ML-r2SCAN predicts that CeRu2P2 (space group I4/mmm) has a plasma frequency of 2.95 eV. ML-HSE06 gives CsCuAu3ClF13 (space group I4/mcm) an electronic permittivity of 2.91.